# Machine-learning estimates for known or invented materials (not first-principles results)

[ML-r2SCAN+rVV10] Pb2CuTe4 bilayer (remark: this method failed a lab check): work of separation = 0.422 J m-2
[ML-r2SCAN+rVV10] NbIrTe4 bilayer (remark: this method failed a lab check): work of separation = 0.364 J m-2
[ML-r2SCAN+rVV10] Sr3Rh2O5Br2 bilayer (remark: this method failed a lab check): work of separation = 0.328 J m-2
[ML-r2SCAN+rVV10] bilayer Ca2CuO2Cl2 (remark: this method failed a lab check): work of separation = 0.308 J m-2
[ML-r2SCAN+rVV10] Li2WSe4 bilayer (remark: this method failed a lab check): work of separation = 0.205 J m-2
[ML-r2SCAN+rVV10] bilayer Nb2PtSe6 (remark: this method failed a lab check): work of separation = 0.354 J m-2
[ML-r2SCAN+rVV10] NaW2O2I6 bilayer (remark: this method failed a lab check): work of separation = 0.253 J m-2
[ML-r2SCAN+rVV10] CoBr3 bilayer (remark: this method failed a lab check): work of separation = 0.224 J m-2